# Neural-network predictions for materials that may not exist

| compound | space group | functional | result |
|---|---|---|---|
| BiPdFe | #156 | ML-DFT (r2SCAN) | absorption cross section per particle volume (C_abs/V) for a small sphere immersed in water, 700 to 1350 nm 4.3 μm²/μm³ |
| TiCu3O5 | #1 | ML-r2SCAN+U | energy gain of the FM state over the most stable alternative spin configuration -35 meV per magnetic atom |
| Ba2Cs2O3 | #14 | ML-DFT (r2SCAN) | mass density 5.0 g/cc |
| ZnRhZrSc | #99 | ML-DFT (r2SCAN) | transverse speed of sound 2.3 km s⁻¹ |